| Crystal | Symmetry | Method | Remark | Result |
|---|---|---|---|---|
| ordered SiTe₀.₅Se₁.₅ | Cc, monoclinic | ML-r2SCAN+rVV10 | without LO-TO splitting | highest-frequency Γ mode without LO–TO splitting 479 cm^-1 |
| monolayer MoSSe (Se side down) on Cu3Au(111) | - | ML-r2SCAN+rVV10 with HSE06 band edges | this method failed a lab check | Schottky barrier to the conduction band 0.76 eV |